Estimates, from a fitted model

For each compound: ML-estimated longitudinal sound velocity [m/s]; ML-estimated bulk modulus [gigapascals]; ML-estimated Debye temperature [K]
MnCu₀.₉₂Ni₀.₀₈Sb: 4200 65 270
Ni₄Sb₉.₉Sn₂.₁: 4200 80 240